# Neural-network predictions

[ML-r²SCAN] CaY on amorphous Al2O3 (remark: a learned potential made the glass): unrelaxed work of separation = 3.3 J/m²
[ML-r²SCAN] Ca3Sc/a-Al2O3 gate stack (remark: a learned potential made the glass): unrelaxed work of separation = 3.2 J/m²
[ML-r²SCAN] largely disordered CaOs/a-ZrO2 gate stack (remark: a learned potential made the glass): unrelaxed work of separation = 4.1 J/m²
[ML-r²SCAN] NIn/a-Al2O3 gate stack (remark: a learned potential made the glass): unrelaxed work of separation = 1.4 J/m²
[ML-r²SCAN] In3Cu/a-ZrO2 gate stack (remark: a learned potential made the glass): unrelaxed work of separation = 0.4 J/m²
[ML-r²SCAN] largely disordered AgTa/a-ZrO2 gate stack, with 4.5 interfacial O atoms per nm² (remark: a learned potential made the glass): unrelaxed work of separation = 3.3 J/m²
[ML-r²SCAN] Au3Ga/a-HfSiO4 gate stack (remark: a learned potential made the glass): unrelaxed work of separation = 0.4 J/m²
[ML-r²SCAN] NbZn on amorphous HfSiO4 with 7 O/nm² between them (remark: a learned potential made the glass): unrelaxed work of separation = 1.8 J/m²